# Surrogate-model predictions for possibly hypothetical materials

Formula  Symmetry  Case  Method  Adsorption energy of S by HSE06 [eV]
InAs (indium arsenide)  F$\bar{4}$3m, no. 216  (110) face  an ML model of the study of adsorption in HSE06 (starting from r2SCAN+rVV10's structures)  0.27